# A fitted model's guesses for known or invented materials (not first-principles results)

compound, symmetry, case, method, remark, result
Li2ZnTiO4, P2/m, -, "ML-HSE06, on the structure from r2SCAN", -, high-frequency dielectric constant ε_∞ 4.26
a-Ga14Sb27Te37Se7S15, -, -, ML-r2SCAN+D3, a learned potential made the glass, ΔE_f -0.21 eV/atom
monoclinic Ti2Nb4Al3Zn13Pd2, Pm, (101) surface, ML-RPBE, -, E_ads(H) from RPBE -0.61 eV
tetragonal Sr9La6Hf4Sn6Au20, P4mm, (113) surface, ML-r2SCAN+rVV10, -, work function φ 3.35 eV
erbium monosulfide/silicon(111) Schottky contact, -, -, ML-r²SCAN, -, interfacial energy γ 0.55 J m-2
a-(SiO2)0.93(Y2O3)0.07, -, -, ML-HSE06, a learned potential made the glass, predicted E_gap (incl. tail states) 6.09 eV
tetragonal HgTaO3, I4_122, (101) surface, ML-r²SCAN, -, specific surface energy 0.79 J m-2
iron diphosphide (001) with a tantalum carbide (100) overlayer, -, -, ML-r2SCAN+rVV10, this method failed a lab check, work of separation 2.34 J m-2
tetragonal TaScB2, P4/mmm, -, ML-r²SCAN, -, ρ(300 K) 17.8 μΩ cm
gold/aluminum arsenide (001) Schottky contact, -, -, ML-r²SCAN, -, interfacial energy γ 0.37 J m-2
amorphous Si88Y12 oxynitride with 5% N, -, -, ML-r²SCAN, a learned potential made the glass, static dielectric constant ε_0 5.28
CsErZnTe3, Cmcm, "Er on Zn's site, in the growth that favours it most", ML-r2SCAN+rVV10 with HSE06 band edges, further charges may be stable, defect formation energy at mid-gap 1.42 eV
PbSnO3/AgTaO3 on SrTiO3(001), -, -, an ML model of a dielectric-dependent hybrid with spin–orbit coupling, this method failed a lab check, VBO (PbSnO3 relative to AgTaO3) -0.02 eV
trigonal AgScSe2, P-3m1, -, ML-r²SCAN, -, high-frequency dielectric constant ε_∞ 10.3
vanadium diboride/AlGaAs2(110) Schottky contact, -, -, ML-r2SCAN with HSE06 band edges, this method failed a lab check, E_c − E_F at the interface 0.70 eV
ThSn2O6, Pca21, interstitial H, "an ML model of the study of a defect (r2SCAN, against HSE06's band edges, with one trapped carrier's self-interaction removed)", further charges may be stable, defect formation energy at mid-gap under the most favorable growth conditions -0.31 eV
monoclinic WMoS8, Pc, "sulfur vacancy (Va_S) diffusion, ion charge: -2, path: the easiest", ML-r2SCAN on a learned potential's paths, -, activation energy for migration 0.86 eV
rhombohedral Ba2PdGaAl6, R-3m, -, ML-r²SCAN, -, shear modulus G 38.0 GPa
hexagonal Ac3AuSiSe7, P6_3, -, ML-HSE06, -, predicted energy band gap 2.38 eV
monoclinic K2MgBeTe5, P2_1/c, (001) surface, ML-r2SCAN+rVV10, -, VBM depth below vacuum 4.28 eV
monoclinic Na3Zn2AsO6, C2/c, -, ML-HSE06, -, predicted energy band gap 3.83 eV
iron(110) bonded to strontium orthotitanate (001) (K2NiF4 type), -, -, ML-r2SCAN+rVV10 with HSE06 band edges, -, E_c − E_F at the interface 0.04 eV
triclinic K2Li8U11W2O44, P-1, -, ML-HSE06, -, predicted energy band gap 3.51 eV
orthorhombic ScMo, Pmma, (001) surface, ML-r2SCAN+rVV10, -, work function φ 3.28 eV